Approximate values from a learned model for real and hypothetical materials (not simulated directly):

ML-r2SCAN+rVV10 gives BaSiF6(10-10) deposited on PtS(001), fit 2 (remark: this method failed a lab check) a work of separation of 0.3 J/m².